Estimates, from a fitted model

Columns: ML-estimated band-gap energy [eV]; ML-estimated highest zone-center phonon frequency [cm⁻¹]; ML-estimated hardness [gigapascals]; ML-estimated volume per atom [Å^3]; ML-estimated bulk modulus [GPa]
barium zinc pyrovanadate is 2.78 965 4.5 14.0 54
HoTa2NO5 is 2.64 937 9 12.1 190
Ca3Cd9As8 is 0.71 197 2.2 24 56
PdSeS0.25O0.75 is 1.07 731 3.3 18.3 48
BiRhSe is 0.34 223 5.9 21 120
KCd1.6Zn2.4N3 is 1.25 554 4.3 14.8 90
Na0.2K0.8Br is 6.92 144 0.11 34 16
Cs2SnI5.8Br0.2 is 1.29 174 0.64 44 10